Estimated by a model fitted to DFT

{"formula": "Ru7B3(0001) deposited on GaP(111)B", "xc": "estimated r2SCAN+rVV10", "remark": "this method failed a lab check: work of separation", "work of separation W_sep [J m⁻²]": 3.9}
{"formula": "TiN(001)/PdSi(011)", "xc": "estimated r2SCAN+rVV10", "remark": "this method has passed no lab check, and failed one on pairs that react", "work of separation W_sep [J m⁻²]": 1.6}
{"formula": "Yb(111) deposited on CeO2(111)", "xc": "estimated r2SCAN+rVV10", "remark": "this method failed a lab check: work of separation", "work of separation W_sep [J m⁻²]": 2.3}
{"formula": "Ac(110) deposited on TiAl(110)", "xc": "estimated r2SCAN+rVV10", "work of separation W_sep [J m⁻²]": 1.7}
{"formula": "F-43m GaAs(111)B on P-3m1 Ge2As2Te5(0001)", "xc": "estimated r2SCAN+rVV10", "work of separation W_sep [J m⁻²]": 0.6}
{"formula": "Pd3Te2(021) deposited on Ba3Nb2O8(0001)", "xc": "estimated r2SCAN+rVV10", "remark": "this method failed a lab check: work of separation", "work of separation W_sep [J m⁻²]": 0.5}
{"formula": "CuInSe2(110) deposited on SrSnO3(001)", "xc": "estimated r2SCAN+rVV10", "work of separation W_sep [J m⁻²]": 1.1}
{"formula": "I4/mmm WSi2(101) on I4/mmm HfH2(101)", "xc": "estimated r2SCAN+rVV10", "work of separation W_sep [J m⁻²]": 2.9}
{"formula": "LaRu2(111) deposited on Mo5Si3(101)", "xc": "estimated r2SCAN+rVV10", "work of separation W_sep [J m⁻²]": 3.4}
{"formula": "Re(0001) deposited on AlAs(111)B", "xc": "estimated r2SCAN+rVV10", "remark": "this method failed a lab check: work of separation", "work of separation W_sep [J m⁻²]": 2.9}
{"formula": "AgGaTe2(101) deposited on SiC2N4(110)", "xc": "estimated r2SCAN+rVV10", "work of separation W_sep [J m⁻²]": 0.4}
{"formula": "NbRu(111) deposited on Gd2BiO2(103)", "xc": "estimated r2SCAN+rVV10", "work of separation W_sep [J m⁻²]": 2.6}
{"formula": "FeCo(110) deposited on YSi(111)", "xc": "estimated r2SCAN+rVV10", "work of separation W_sep [J m⁻²]": 3}
{"formula": "P63/mmc Be(10-10) on I4/mmm Bi2O2Te(101)", "xc": "estimated r2SCAN+rVV10", "remark": "this method failed a lab check: work of separation", "work of separation W_sep [J m⁻²]": 1.1}
{"formula": "Pnma PtSi(011) on I41/a BaWO4(101)", "xc": "estimated r2SCAN+rVV10", "remark": "this method failed a lab check: work of separation", "work of separation W_sep [J m⁻²]": 0.8}
{"formula": "Ru5Si3(100) deposited on Ta3N5(001)", "xc": "estimated r2SCAN+rVV10", "remark": "this method failed a lab check: work of separation", "work of separation W_sep [J m⁻²]": 3.5}
{"formula": "R-3m GeSb2Te4(0001) on P-3m1 BaMg2Sb2(0001)", "xc": "estimated r2SCAN+rVV10", "work of separation W_sep [J m⁻²]": 0.4}
{"formula": "AuZn(100) deposited on InGaP2(100) [zincblende (110)]", "xc": "estimated r2SCAN+rVV10", "remark": "this method failed a lab check: work of separation", "work of separation W_sep [J m⁻²]": 1.5}
{"formula": "V3Ge(110) deposited on HoTl(111)", "xc": "estimated r2SCAN+rVV10", "work of separation W_sep [J m⁻²]": 3.2}
{"formula": "NbGa3(001) deposited on Pt2B(0001)", "xc": "estimated r2SCAN+rVV10", "work of separation W_sep [J m⁻²]": 3.6}
{"formula": "Ni3Ge(110) deposited on Cu(111)", "xc": "estimated r2SCAN+rVV10", "work of separation W_sep [J m⁻²]": 3.7}
{"formula": "WC(10-10) deposited on CuSe2(001)", "xc": "estimated r2SCAN+rVV10", "work of separation W_sep [J m⁻²]": 1.5}
{"formula": "YPt3(100) deposited on SrZn2P2(10-11)", "xc": "estimated r2SCAN+rVV10", "remark": "this method failed a lab check: work of separation", "work of separation W_sep [J m⁻²]": 2}
{"formula": "Ti3SiC2(0001) deposited on MoB2(10-11)", "xc": "estimated r2SCAN+rVV10", "work of separation W_sep [J m⁻²]": 5.4}